According to ML-r2SCAN+rVV10, an IrTa₂O₇(111) slab (Pnma) has a surface energy of 1.55 J/m².
According to ML-r2SCAN with HSE06 band edges, C at the N position in Tb₃ONSe₂ (C2/m) (at the defect's most favorable μ limit) (remark: further charges may be stable) has a formation energy with Fermi level in mid gap of 1.98 eV.
According to ML-DFT-r2SCAN, the a-SiO₂/a-HfO₂ heterostructure with a ternary oxide interlayer of 50 cation% Ba and 50 cation% Te (remark: a learned potential made the glass; this method failed a lab check; the HfO2 is largely crystalline) has a threshold shift of -1.040 V.
According to ML-HSE06 + SOC, the AlAs₀.₂₅Sb₀.₇₅/In₀.₆₂₅Al₀.₃₇₅P interface on a (001) GaSb substrate (remark: this method failed a lab check) has an electron barrier from the first layer into the second of -0.39 eV.
At the ML-r2SCAN+rVV10 level, Cs₅Rb₃Br₈ (R3̄m) shows a hole mass of 3.4 m_e.
According to ML-r2SCAN+rVV10, the Nb₂CS₂–ML SnO interface has a unrelaxed work of separation of 0.27 J/m².
At the ML-r2SCAN with HSE06 band edges level, a Li vacancy defect in Li₇TaO₆ (P1) (at the defect's most favorable μ limit) (remark: further charges may be stable) shows a formation energy with Fermi level in mid gap of -0.25 eV.
According to ML-r2SCAN+rVV10, (ZnO)₀.₅₁₇(In₂O₃)₀.₂₁₁(Nb₂O₅)₀.₁₅(GeO₂)₀.₁₂₂ glass (remark: a learned potential made the glass) has a formation energy of -2.04 eV/atom.
At the ML-r2SCAN+rVV10 level, a Cs₂GeTe₃(001) slab (C2/m) (from the bulk band edges) shows an ionization potential of 4.24 eV.
According to ML-r2SCAN+rVV10 with HSE06 band edges, Al on the Cd site in LiCd₂AlTe₄ (I4̄2m) (remark: further charges may be stable) has a transition level above valence band (+1/0) of 2.30 eV.
At the ML-DFT-r2SCAN level, SrRh₂Al₃ (P6/mmm) shows a plasma frequency of 4.43 eV.
At the ML-DFT-r2SCAN level, RbNa2PO4 (Pnma) (at 300 K) shows an isotopically pure lattice thermal conductivity of 1.24 W/(m K).
According to ML-DFT-r2SCAN, Hf2Cu on InP(001) has an interface energy of -0.66 J/m².
According to ML-HSE06 + SOC, the Si₀.₄₀₆₂₅Ge₀.₅₉₃₇₅/Ga interface on a (110) Si₀.₅₉₃₇₅Ge₀.₄₀₆₂₅ substrate (remark: this method failed a lab check) has a hole barrier from the first layer into the second of -0.07 eV.
According to ML-r2SCAN+rVV10, Au and Bi on each other's sites in CaAuBi (F-43m) (charge: 0) has an energy to exchange two nearby atoms of 3.56 eV.
At the ML-DFT-r2SCAN level, a K₂YBiTe₄(101̄0) slab (P31c) shows a surface energy of 0.35 J/m².